# Values estimated by a neural network for materials that may not exist (not first-principles results)

Within ML-r2SCAN, MgCuVO4I (C2/c) is found to have a Young's modulus of 74 GPa.
Within ML-r2SCAN, Pt<sub>3</sub>Ru<sub>3</sub>Mg<sub>12</sub>Ba<sub>2</sub> (P4mm) is found to have a Young's modulus of 64 GPa.
Within ML-r2SCAN, LaMo6O4S4 (P1) is found to have a Young's modulus of 140 GPa.
Sn<sub>4</sub>Au<sub>3</sub>Ni (P4/mmm) was studied in ML-r2SCAN, where its Young's modulus equals 56 GPa.
Sc<sub>10</sub>Ge<sub>3</sub>Te<sub>3</sub> (P-62m) was studied in ML-r2SCAN, where its Young's modulus equals 126 GPa.
Zr2Ti12NbAs18 (P2/c) was studied in ML-PBEsol, where its Young's modulus equals 172 GPa.
Ga<sub>4</sub>Mg<sub>3</sub>O<sub>9</sub> (Cmm2) was studied in ML-r2SCAN, where its Young's modulus equals 168 GPa.
Mg3Ta2CoIr (P3m1) was studied in ML-r2SCAN, where its Young's modulus equals 149 GPa.
Within ML-r2SCAN, Ti4Mg5Ni2 (P2/m) is found to have a Young's modulus of 96 GPa.
Within ML-r2SCAN, MnCo2PtN (P4/mmm) is found to have a Young's modulus of 262 GPa.
Within ML-r2SCAN, Pd<sub>4</sub>Cu<sub>5</sub>Mg (P4/mmm) is found to have a Young's modulus of 132 GPa.
Within ML-r2SCAN, Zr<sub>2</sub>YSi<sub>2</sub> (P4/mbm) is found to have a Young's modulus of 195 GPa.